These calculated values have been blurred a little, so none is exact

| Crystal | Symmetry | Case | Theory | Result |
|---|---|---|---|---|
| monoclinic HfO₂ | P2₁/c | S–Ti defect pair (S_O–Ti_Hf) | approximate HSE06 | binding energy for S_O⁰ + Ti_Hf²⁻ → (S_O–Ti_Hf)²⁻ (positive = bound) 1.1 eV |
| gallium nitride GaN | - | B–Be defect pair (B_Ga–Beᵢ) | approximate HSE06 | binding energy for B_Ga⁰ + Beᵢ²⁺ + 2 e⁻ → (B_Ga–Beᵢ)⁰ (positive = bound) 1.57 eV |